C3H6KO7P [#65] was studied in ML-r2SCAN+rVV10, where its m_h equals 9 m₀. S2SeSr3 [#164] was studied in ML-DFT-HSE06, where its predicted bandgap energy equals 3.1 eV. Within ML-r2SCAN+rVV10, Ba2N2Se [#12] is found to have a m_h of 2.5 m₀. As2Ni2O7 [#12] was studied in ML-r2SCAN+U, where its m_e* equals 0.4 m₀.